Values estimated by a neural network for materials that may not exist:

When the (10-17) surface of YHf3Rh4 (R-3m) is calculated with ML-r²SCAN, the surface energy is 1.62 J/m².
We ran ML-r2SCAN+rVV10 with HSE06 band edges on LiF(001) (rock salt structure) covered by CuZn(110) and found that its electron barrier is 6.29 eV.
When Ti4Pt3Cu4 (Immm, no. 71) is calculated with ML-r²SCAN, the plasma frequency is 3.18 eV.
We ran ML-r²SCAN on the neutral oxygen vacancy in RbMoO3(IO3) (rubidium molybdenyl iodate) (Pna21, no. 33) (O-rich growth conditions) and found that its defect formation energy is 1.72 eV.